Ti12Tl5C8 (R3m) by ML-DFT (r2SCAN) → formation energy -0.74 eV per atom